Machine-learning estimates, not calculations

{"formula": "cubic SrPd2(100) on cubic potassium magnesium fluoride (110)", "xc": "ML-estimated r2SCAN+rVV10", "remark": "this method failed a lab check: work of separation", "separation work [J m-2]": 0.72}
{"formula": "Cmc21 ZrGeTe4(010) on R3m BaTiO3(11-20)", "xc": "ML-estimated r2SCAN+rVV10", "separation work [J m-2]": 0.4}
{"formula": "hexagonal Ta4AlC3(0001) on silicon carbide (111)B [F-43m]", "xc": "ML-estimated r2SCAN+rVV10", "remark": "this method failed a lab check: work of separation", "separation work [J m-2]": 5.43}
{"formula": "P63/mmc K3P(0001) on P41212 SiO2(101)", "xc": "ML-estimated r2SCAN+rVV10", "separation work [J m-2]": 2}
{"formula": "cubic calcium selenide (100) on rhombohedral cesium oxide (0001)", "xc": "ML-estimated r2SCAN+rVV10", "separation work [J m-2]": 0.25}
{"formula": "hexagonal SrPd5(10-10) on tetragonal manganese(II) fluoride (110)", "xc": "ML-estimated r2SCAN+rVV10", "remark": "this method failed a lab check: work of separation", "separation work [J m-2]": 1.13}
{"formula": "cubic tantalum nitride (100) on cubic Ti3InN(111)", "xc": "ML-estimated r2SCAN+rVV10", "separation work [J m-2]": 3.21}
{"formula": "rhombohedral HgIn(10-14) on orthorhombic Nb2B3(111)", "xc": "ML-estimated r2SCAN+rVV10", "separation work [J m-2]": 1.97}
{"formula": "Fd-3m C(100) on R-3m NaInS2(10-14)", "xc": "ML-estimated r2SCAN+rVV10", "separation work [J m-2]": 1.72}
{"formula": "tetragonal barium peroxide (110) on cubic rubidium fluoride (100)", "xc": "ML-estimated r2SCAN+rVV10", "separation work [J m-2]": 0.32}
{"formula": "orthorhombic Sr3P4(010) on hexagonal gallium nitride (11-20)", "xc": "ML-estimated r2SCAN+rVV10", "separation work [J m-2]": 0.89}
{"formula": "P63/mmc Dy(10-10) on Pm-3m YAg(100)", "xc": "ML-estimated r2SCAN+rVV10", "separation work [J m-2]": 2.3}